Surrogate-model predictions

compound & functional & remark & work of separation [J m⁻²] \\
\hline
AlB2-type ThNi2(10-10) grown on L12 NbRh3(111) & estimated r2SCAN+rVV10 & - & 4.13 \\
P63/mmc Ti2AlN(10-10) on Cmcm YSi(111) & estimated r2SCAN+rVV10 & - & 1.53 \\
V(110) in contact with molybdite-structured MoO3(100) & estimated r2SCAN+rVV10 & this method failed a lab check: a work of adhesion's change between two substrates & 4.15 \\
P21/m Ir4Si5(001) on Im-3m Cs(100) & estimated r2SCAN+rVV10 & - & 1.31 \\
hexagonal Nb2AlC(0001) grown on cubic TbNiSb(100) & estimated r2SCAN+rVV10 & this method failed a lab check: work of separation & 3.22 \\
Pm-3m CoAl(110) on Im-3m Mo(111) & estimated r2SCAN+rVV10 & - & 4.19 \\
orthorhombic BaAu2P4(001) grown on cubic GaP(110) & estimated r2SCAN+rVV10 & - & 1.04 \\
tetragonal BaTiO3(100) grown on rhombohedral KTbS2(0001) & estimated r2SCAN+rVV10 & - & 0.49 \\
Pm-3m HoTl(100) on I41/a CaZnF4(001) & estimated r2SCAN+rVV10 & this method failed a lab check: work of separation & 2.27 \\
Ca(111) in contact with SiO2(001) (α-cristobalite type) & estimated r2SCAN+rVV10 & this method failed a lab check: a work of adhesion's change between two substrates & 2.82 \\
tetragonal ThOTe(001) grown on orthorhombic SrH2(011) & estimated r2SCAN+rVV10 & - & 0.33 \\
hexagonal Nb3Te4(10-10) grown on cubic Cu3NbS4(100) & estimated r2SCAN+rVV10 & this method failed a lab check: work of separation & 1.06 \\
R32 Ni3Se2(10-11) on R-3m Ba3Nb2O8(0001) & estimated r2SCAN+rVV10 & this method failed a lab check: work of separation & 0.35 \\
rock-salt ErAs(100) grown on orthorhombic ZrPtGe(001) & estimated r2SCAN+rVV10 & - & 2.03 \\
Ce(001) in contact with molybdenum disilicide-structured WSi2(001) & estimated r2SCAN+rVV10 & this method has passed no lab check, and failed one on pairs that react & 3.47 \\
Im-3m Na(100) on I4/mmm Ca2ZnN2(001) & estimated r2SCAN+rVV10 & this method failed a lab check: work of separation & 0.54 \\
P6222 NbGe2(0001) on Fm-3m CaO(100) & estimated r2SCAN+rVV10 & this method failed a lab check: work of separation & 0.97 \\
hexagonal ScTe(10-10) grown on hexagonal Zr5Si3(0001) & estimated r2SCAN+rVV10 & - & 1.44 \\
Fm-3m LaSe(100) on I4/mcm Ta2Ni(110) & estimated r2SCAN+rVV10 & - & 2.59 \\
body-centered tetragonal In(101) grown on hexagonal BaAgSb(0001) & estimated r2SCAN+rVV10 & this method failed a lab check: work of separation & 0.82 \\
cubic Fe(110) grown on rhombohedral IrF3(10-14) & estimated r2SCAN+rVV10 & this method failed a lab check: work of separation & 3.17 \\
Pm-3m NdZn(110) on Fd-3m LuRh2(100) & estimated r2SCAN+rVV10 & - & 3.17 \\
orthorhombic Pd2B(101) grown on rhombohedral ZnSnF6(01-12) & estimated r2SCAN+rVV10 & this method failed a lab check: work of separation & 0.5 \\
trigonal MgO2H2(0001) grown on orthorhombic ZnSb(100) & estimated r2SCAN+rVV10 & - & 0.2 \\
P4/mmm FeNi(101) on Pmmn Cu3Al(021) & estimated r2SCAN+rVV10 & - & 3.66 \\
hexagonal Hf3Al3C5(0001) grown on rhombohedral GeSb2Te4(0001) & estimated r2SCAN+rVV10 & this method failed a lab check: work of separation & 1.56 \\
cubic Cu3Au(111) grown on cubic LuMg(100) & estimated r2SCAN+rVV10 & - & 3.28 \\
R-3c LaAlO3(10-14) on Pca21 ZrO2(110) & estimated r2SCAN+rVV10 & - & 2.49 \\
orthorhombic Fe3C(010) grown on NaTl-type LiGa(111) & estimated r2SCAN+rVV10 & - & 2.24 \\
tetragonal FePd(101) grown on rhombohedral Pt3Te4(0001) & estimated r2SCAN+rVV10 & - & 1.6 \\
CuZn(110) in contact with wolframite-structured MgWO4(010) & estimated r2SCAN+rVV10 & this method failed a lab check: a work of adhesion's change between two substrates & 0.54 \\
Ni(001) on Mo2N(100) (anti-anatase structure) & estimated r2SCAN+rVV10 & this method has passed no lab check, and failed one on pairs that react & 3.86 \\